Rough figures, taken from calculations and perturbed at random.

The energy change on segregation from the bulk that approximate r2SCAN (VASP, unrelaxed, spin orbit: False) assigns to the Sn-doped a-Ti0.50Si0.50/Si contact (wide sample 9, dopant on Si site 2 in plane 1, coordination: 1 Ti + 4 Si) is -0.1 eV.
Approximate HSE06 + SOC puts the energy change on segregation from the bulk for Sn for Si in plane 3 (site 1, with 4 Si as neighbours) at a contact of amorphous Ti0.50Si0.50 on Si, sample 17 at about 0.1 eV.
The energy change on segregation from the bulk obtained with approximate r2SCAN (VASP, relaxed, spin orbit: False) for Sb for Ge in plane 2 (site 3, with 4 Si as neighbours) at a contact of amorphous Ti0.50(Si,Ge)0.50 on Si0.5Ge0.5, sample 15 is about -0.8 eV.
The approximate r2SCAN (VASP, relaxed) functional places the energy change on segregation from the bulk for the arsenic dopant occupying silicon site 7 (surrounded by 7 Ti, 2 Ge and 1 Si) in the film of an a-Ti0.50(Si,Ge)0.50-on-Si0.5Ge0.5 contact (wide sample 3) at -1.21 eV.
Using approximate r2SCAN (VASP, relaxed), we find that the energy change on segregation from the bulk for the Se-doped a-Ti0.50Si0.50/Si contact (wide sample 1, dopant on Si site 8 in plane 3, coordination: 1 Ti + 4 Si) is about -1.19 eV.
In this work, the energy change on segregation from the bulk for substitutional Sb on Si site 5, coordinated by 4 Ti and 2 Si, in atomic layer 1 of the Si0.5Ge0.5/amorphous Ti0.50(Si,Ge)0.50 interface (wide sample 4) at the approximate HSE06 (Ansatz, unrelaxed) level is -1.0 eV.
Within approximate r2SCAN (VASP, relaxed, k points: 4), the energy change on segregation from the bulk for substitutional Ga on Ge site 3 of plane 5, with 1 Ge and 3 Si nearest neighbors, in sample 13 of an amorphous Ti0.50(Si,Ge)0.50 contact to Si0.5Ge0.5 comes to about -0.26 eV.
Next is Se for Si in the film (site 1, with 4 Ti and 3 Si as neighbours) at a contact of amorphous Ti0.50(Si,Ge)0.50 on Si0.5Ge0.5, sample 4, where approximate HSE06 + SOC puts the energy change on segregation from the bulk at about -2.14 eV.
Modelling B_Si at the a-Ti0.50Si0.50/Si contact (plane 4, site 2, 4 Si neighbours, sample 26) with approximate r2SCAN (Ansatz, unrelaxed, k points: 4), one finds that the energy change on segregation from the bulk is -0.53 eV.
For B substituting for Ge in plane 2 at the interface of amorphous Ti0.33(Si,Ge)0.67 on Si0.5Ge0.5 (site 4, with 1 Ti, 3 Ge and 1 Si neighbors, sample 4), we find the approximate r2SCAN (VASP, relaxed) energy change on segregation from the bulk to be about -0.58 eV.
Property: energy change on segregation from the bulk; system: Al for Si in plane 5 (site 1, with 2 Ge and 2 Si as neighbours) at a contact of amorphous Ti0.33(Si,Ge)0.67 on Si0.5Ge0.5, sample 3; approximate r2SCAN (VASP, relaxed) value: -0.13 eV.
